Predictions of a model fitted to DFT for known or invented materials (not calculations)

| formula | space group | system | functional | ΔE for site exchange of a nearby atom pair [eV] |
|---|---|---|---|---|
| CaNi3Sn13Rh7 | Cmc21 | one rhodium and one tin atom with their lattice sites swapped, charge: 0 | ML-r2SCAN meta-GGA | 2.21 |